Surrogate-model predictions

I4/mcm Mo₅Si₃(100) grown on Pnma Sr₂Si(100) by surrogate r2SCAN+rVV10 (remark: this method failed a lab check: work of separation) -> work of separation 2.08 J/m²
Cmce CoGe₂(111) grown on Pnma SnSe(100) by surrogate r2SCAN+rVV10 (remark: this method failed a lab check: work of separation) -> work of separation 0.64 J/m²
Pm3̄m YZn(100) grown on P4/mmm MnGa(001) by surrogate r2SCAN+rVV10 -> work of separation 3.11 J/m²
P4/mmm PdHg(110) on P2/c ZnWO4(110) by surrogate r2SCAN+rVV10 (remark: this method failed a lab check: work of separation) -> work of separation 0.81 J/m²
Fm3̄m TbTe(100) grown on P4/mmm TiAlN₂(001) [rock salt (100)] by surrogate r2SCAN+rVV10 -> work of separation 1.06 J/m²
Pnnm PtGe₂(101) grown on Pm3̄m ErMg(110) by surrogate r2SCAN+rVV10 -> work of separation 3.04 J/m²
P3̄m1 TiTe₂(0001) grown on Pmmn RuB₂(110) by surrogate r2SCAN+rVV10 -> work of separation 0.88 J/m²
WO₃(010) with a Pb(001) overlayer by surrogate r2SCAN+rVV10 (remark: this method failed a lab check: a work of adhesion's change between two substrates) -> work of separation 0.49 J/m²
I4₁md NbP(103) grown on Cmc2₁ Rb₂Se₃(110) by surrogate r2SCAN+rVV10 (remark: this method failed a lab check: work of separation) -> work of separation 0.8 J/m²
Pnma PtSi(100) grown on Pm3̄m Ni₃Si(100) by surrogate r2SCAN+rVV10 -> work of separation 4.26 J/m²
P4/mmm TiAlN2(001) [rock salt (100)] on Fm-3m GdSb(100) by surrogate r2SCAN+rVV10 -> work of separation 1.48 J/m²
Cmcm FeAl₆(001) grown on Fm3̄m Li₂Te(110) by surrogate r2SCAN+rVV10 (remark: this method failed a lab check: work of separation) -> work of separation 0.63 J/m²
P4/nmm CuMnAs(001) grown on P2₁2₁2 Pd₇Se₄(100) by surrogate r2SCAN+rVV10 -> work of separation 2.73 J/m²
Cmcm Zr₃AlN(010) grown on P3₁21 BaZnO₂(101̄0) by surrogate r2SCAN+rVV10 (remark: this method failed a lab check: work of separation) -> work of separation 3.09 J/m²
Fm3̄m CaS(100) grown on Pmn2₁ Te₂SO₇(010) by surrogate r2SCAN+rVV10 -> work of separation 0.17 J/m²
Pm3̄m ThTe(110) grown on I4̄2d MgGeP₂(100) by surrogate r2SCAN+rVV10 (remark: this method failed a lab check: work of separation) -> work of separation 1.8 J/m²